Estimated by a model fitted to DFT

* α-quartz SiO$_2$, Ge–Sc complex (Ge$_\text{Si}$–Sc$_\text{Si}$): surrogate HSE06 E$_{bind}$ for Ge$_\text{Si}^{0}$ + Sc$_\text{Si}^{1-}$ ⇌ (Ge$_\text{Si}$-Sc$_\text{Si}$)$^{1-}$ (energy released on pairing) -0.02 eV
* ferroelectric orthorhombic HfO$_2$, Sn–Ti complex (Sn$_\text{Hf}$–Ti$_\text{Hf}$): surrogate HSE06 E$_{bind}$ for Sn$_\text{Hf}^{0}$ + Ti$_\text{Hf}^{2+}$ ⇌ (Sn$_\text{Hf}$-Ti$_\text{Hf}$)$^{2+}$ (energy released on pairing) 0.15 eV
* molybdenite (MoS$_2$) (P6$_3$/mmc), vacancy–K complex (V$_\text{S}$–K$_\text{i}$): estimated HSE06 E$_{bind}$ for Fermi level at the conduction band minimum (energy released on pairing) 1.25 eV
* zinc-blende GaP, Mg–Li complex (Mg$_\text{Ga}$–Li$_\text{i}$): ML-predicted HSE06 E$_{bind}$ for Fermi level at the conduction band minimum (energy released on pairing) 0.47 eV